At the ML-r2SCAN level, Nd$_{2}$Te$_{4}$SeO$_{14}$ (P$\bar{1}$, triclinic) shows an average electron effective mass of 2.27 m_0.